Values estimated by a neural network (not calculations).

ML-r2SCAN+rVV10 run on Pnma Ni2Ge(101) on F-43m GaSb(110) (remark: this method failed a lab check) finished: work of separation W_sep = 1.8 J/m^2
ML-r2SCAN+rVV10 run on Cs3InAs2 [Ibam] finished: estimated band gap = 0.8 eV
ML-r²SCAN run on Ba10SnPd2Pt8Au [P-1] finished: plasma frequency = 1.9 eV
ML-r²SCAN run on AlTi2PS8 [I-42d], (1 1 0) face finished: specific surface energy = 0.2 J/m^2
ML-r²SCAN run on SrMg7Bi4N [Cm], pair of N_Mg and Mg_N antisite defects, charge: 0 finished: formation energy of a close antisite pair = 4.8 eV
ML-r²SCAN run on Ca2CuNiGe2 [P4/n] finished: plasma frequency = 3.6 eV
ML-r²SCAN run on AgGaSiSe4 [P4mm] finished: directionally averaged lattice thermal conductivity κl at 300 K for a monoisotopic composition (Peierls–Boltzmann equation, r2SCAN) = 1.4 W/(m K)
ML-r2SCAN with HSE06 band edges run on interface between Y3Si5 and GaN(10-10) (remark: this method failed a lab check) finished: Ec − EF at the interface = 0.7 eV
ML-PBEsol run on Li5MgV2 [R-3m] finished: electrical resistivity at 300 K = 39 micro-ohm cm
ML-r²SCAN run on Ba5Si3Ag10Pd2S20 [Pmn21] finished: formation energy from the elements = -1.0 eV per atom
ML-r2SCAN+rVV10 run on Te(10-10) [P3_121]/BaPdS2(110) [Cmcm] (remark: this method failed a lab check) finished: work of separation W_sep = 0.4 J/m^2
ML-r²SCAN run on Ba2Gd2Ge4O13 [C2/c] (remark: without LO-TO splitting) finished: highest phonon wavenumber at q = 0 (without LO–TO splitting) = 858 cm⁻¹
ML-r2SCAN+rVV10 run on Cs2YPuSe4 [P2/m] finished: hole effective mass = 1.1 mₑ
ML-r2SCAN+rVV10 run on Y2Al2HgBi2S10 [P-1] finished: incompressibility = 41 GPa
ML-r2SCAN+rVV10 run on amorphous Ta77Ca12Y11 oxide (remark: a learned potential made the glass) finished: energy of formation from the elements = -3.2 eV per atom
ML-r²SCAN run on Y4SnTeSe2 [P2/m] finished: electrical resistivity at 300 K = 33 micro-ohm cm